Rough figures, taken from calculations and perturbed at random.

Q: What is the approximate HSE06 binding energy of the complex (neutral pair from neutral constituents, positive if bound) for the N–Sn complex (N_i–Sn_Ga) in α-gallium nitride? A: about 1.1 eV.
Turning to interstitial Ar (Ar_i) diffusion in rhombohedral lithium tantalate (R3c, #161, rhombohedral, neutral charge state), the approximate HSE06 migration barrier for 3D diffusion amounts to 2.91 eV.
Using approximate r2SCAN, we find that the energy barrier for migration within the (0 0 1) plane for Sn migration by the interstitial mechanism in AlN (P63mc, wurtzite, charge 0) (remark: r2SCAN's barrier changed by +0.33 eV from the smaller supercell to the larger, so it may not be converged in the cell's size) is 1.49 eV.
The value we adopt for the approximate r2SCAN (VASP, relaxed) segregation energy E_seg from the bulk of As for Si in plane 2 (site 4, with 4 Si as neighbours) at a contact of amorphous Mo0.33Si0.67 on Si, sample 2 is -1.0 eV.
The entry for substitutional Sn on the Al, Ga or In site at the In0.5Al0.5P/In0.5Ga0.5P(001) heterointerface (1.55 x 10^14 cm^-2) records the approximate r2SCAN dopant energy at the interface relative to that in bulk In0.5Ga0.5P as about 0.14 eV.
System: the Mo0.75W0.25S2/WSSe vdW heterojunction; functional: approximate r2SCAN+rVV10 with HSE06 band edges; conduction band step from WSSe to Mo0.75W0.25S2: -1.0 eV.
As for GeI2 on MoTe2, the conduction band step from MoTe2 to GeI2 with approximate r2SCAN+rVV10 with HSE06 band edges comes out at 0.52 eV.
The approximate HSE06 functional places the transition level ε(+2/+1) measured from the VBM for Al on Sc's site next to Mg on Sc's site in cubic Sc2O3 (Ia-3) (remark: the host may rearrange around Al_Sc–Mg_Sc(+1); the host may rearrange around Al_Sc–Mg_Sc(+2)) at about 0.2 eV.
We report the approximate r2SCAN migration energy (E_m) parallel to [0 0 1] for interstitial K (K_i) diffusion in hexagonal silicon nitride (P6_3/m, #176, β-phase, 1+ charge state) as 0.1 eV.
If approximate r2SCAN is used for the O–N complex (OP–NP) in zinc-blende gallium phosphide, the resulting binding energy of the complex ((N_P–O_P)^× formed from N_P^× + O_P^×, positive if bound) is 0.51 eV.
Approximate HSE06+SOC predicts the conduction band step from In0.125Al0.875As0.375P0.625 to In0.3125Ga0.6875P for the interface of In0.125Al0.875As0.375P0.625 with In0.3125Ga0.6875P on GaAs(001) to be 0.37 eV.
Based on approximate HSE06, the solute segregation energy ΔE_seg referenced to a bulk-like site in Si for Bi in place of Ge or Si at the interface of Si0.75Ge0.25 on Si(110) (1.19×10¹⁴ per cm²) (remark: the alloy is an ordered stand-in) is estimated at about 0.0 eV.
The approximate LDA (VASP, on a learned potential's structure) data give the energy of segregation per defect for a (10-11) grain boundary in Ru with interstitial C at site 3 and substitutional C at the tight site as -0.99 eV.
Turning to the Y–N complex (YZr–NO) in m-zirconia, the approximate HSE06 metastable transition level ε(+1/0) measured from the VBM amounts to about 2.54 eV.
Result for SnS2 on WSe2 (remark: this method failed a lab check: barrier for holes), approximate r2SCAN+rVV10 with HSE06 band edges level, valence band step from SnS2 to WSe2: 2.02 eV.
The approximate r2SCAN (VASP, on a learned potential's structure, cutoff ev: 450, mesh ang: 32, semicore: True) number for the energy of segregation per defect of a (11-22) grain boundary in Ru with interstitial C at site 3 is about 0.3 eV.
Approximate HSE06 | interstitial Na at the Si0.5Ge0.5/Si(001) interface (1.69 x 10^14 cm^-2) (remark: the alloy is an ordered stand-in) | partition energy in Si0.5Ge0.5 relative to Si | about -0.2 eV
With the approximate HSE06 functional, the dopant energy at the interface relative to that in bulk In0.25Ga0.75N for magnesium sitting on gallium or indium sites where the In0.25Ga0.75N layer meets the underlying GaN(0001) (2.85 x 10^14 cm^-2) works out to 0.02 eV.
